Estimated by a model fitted to DFT

3C-carborundum (F$\bar{4}$3m, No. 216), As diffusing interstitially, q=0; surrogate HSE; migration barrier: 1.63 eV
monoclinic gallia, Te$_{O}$–Ca$_{Ga}$; ML-estimated HSE; E$_{b}$ (isolated defects minus complex) for Ca$_{Ga}^{0}$ + Te$_{O}^{4+}$ → (Ca$_{Ga}$–Te$_{O}$)$^{4+}$: 2.11 eV
wurtzite beryllia (P6$_{3}$mc, No. 186), vanadium diffusing interstitially, q=0; ML-predicted r²SCAN; migration barrier: 1.44 eV
monoclinic HfO2 (P21/c), As on Hf's site next to interstitial F; ML-predicted HSE; E$_{b}$ (isolated defects minus complex) for As$_{Hf}^{3-}$ + F$_{i}^{1-}$ → (As$_{Hf}$–F$_{i}$)$^{4-}$: -0.21 eV
c-elemental silicon, O$_{i}$–Cl$_{i}$; ML-estimated HSE; E$_{b}$ (isolated defects minus complex) for E$_{F}$ at the VBM: 0.72 eV
Al2O3 (R-3c), I migration by the vacancy mechanism, corundum, on O's site, paired with a vacancy of O, charge +3; ML-r²SCAN; migration barrier: 2.97 eV
zinc-blende GaAs (F-43m), Sn on Ga's site next to Ta on Ga's site; surrogate HSE; E$_{b}$ (isolated defects minus complex) for Sn$_{Ga}^{1+}$ + Ta$_{Ga}^{2+}$ → (Sn$_{Ga}$–Ta$_{Ga}$)$^{3+}$: -0.56 eV
bixbyite yttrium(III) oxide, La$_{Y}$–Hf$_{Y}$; estimated HSE (remark: shallow levels aren't counted); (0/1-) charge transition level above the VBM: 5.42 eV
wurtzite zinc(II) oxide (P6$_{3}$mc, No. 186), Sn$_{Zn}$–La$_{Zn}$; surrogate HSE; E$_{b}$ (isolated defects minus complex) for La$_{Zn}^{1+}$ + Sn$_{Zn}^{2+}$ → (La$_{Zn}$–Sn$_{Zn}$)$^{3+}$: -0.81 eV
cubic indium sesquioxide, Sn$_{In}$–Mn$_{In}$; surrogate HSE; E$_{b}$ (isolated defects minus complex) for Mn$_{In}^{0}$ + Sn$_{In}^{1+}$ → (Mn$_{In}$–Sn$_{In}$)$^{1+}$: 0.02 eV
α-gallium(III) nitride, Fe$_{i}$–In$_{Ga}$; ML-HSE (remark: shallow levels aren't counted); (3+/2+) charge transition level above the VBM: 0.13 eV
ordered ferroelectric hafnium zirconate (Pc, No. 7), Mg diffusing interstitially, q=0; ML-estimated r²SCAN; migration barrier: 1.61 eV